AlAs/GaP on GaP(001)
functional: ML-HSE06 + spin-orbit coupling
remark: this method failed a lab check
CBO (GaP relative to AlAs): 0.51 eV

In0.9375Ga0.0625As0.9375Sb0.0625/In0.25Al0.75Sb on GaSb(110)
functional: ML-HSE06 + spin-orbit coupling
remark: this method failed a lab check
CBO (In0.25Al0.75Sb relative to In0.9375Ga0.0625As0.9375Sb0.0625): 1.38 eV